These calculated values have been blurred a little, so none is exact

polar orthorhombic HfO2, O atom at an interstitial site beside Si substituting for Hf
functional: approximate HSE06
remark: some electrons of Si_Hf–O_i(-4) may be the host's own
transition level below conduction band (-2/-4): 0.95 eV